Surrogate-model predictions

1. alpha-quartz SiO2 (P3221), interstitial F next to interstitial Fe: surrogate HSE binding energy (positive = bound) for neutral pair from neutral constituents 3.91 eV
2. cubic GaAs, complex of Sc at the Ga position and Cu at the Ga position (Sc_{Ga}–Cu_{Ga}): ML-predicted HSE binding energy (positive = bound) for Cu_{Ga} (q = -2) + Sc_{Ga} (q = 0) → (Cu_{Ga}–Sc_{Ga}) (q = -2) 0.03 eV
3. BN (P6₃/mmc), Cr hopping between interstitial positions, hexagonal, q = +2: ML-estimated r²SCAN migration barrier 0.5 eV
4. monoclinic ZrO2 (P21/c), Ba on Zr's site next to Mg on Zr's site: estimated HSE (remark: shallow levels aren't counted) (4-/2-) thermodynamic transition level below the conduction band edge 2.73 eV
5. monoclinic HfO₂, complex of F at the O position and Be at the Hf position (F_{O}–Be_{Hf}): ML-estimated HSE (remark: shallow levels aren't counted) (-/+) thermodynamic transition level above the valence band edge 1.13 eV
6. zinc-blende GaSb (F-43m), complex of interstitial O and Ta at the Ga position (Oᵢ–Ta_{Ga}): ML-HSE binding energy (positive = bound) for neutral pair from neutral constituents 0.24 eV
7. cubic Sc₂O₃ (Ia-3), complex of N at the O position and Ca at the Sc position (N_{O}–Ca_{Sc}): ML-predicted HSE binding energy (positive = bound) for Ca_{Sc} (q = -1) + N_{O} (q = +2) → (Ca_{Sc}–N_{O}) (q = +1) 0.84 eV
8. 4H-SiC (P63mc), Cl on C's site next to O on C's site: estimated HSE (remark: shallow levels aren't counted) acceptor ionization energy (-/0) 2.83 eV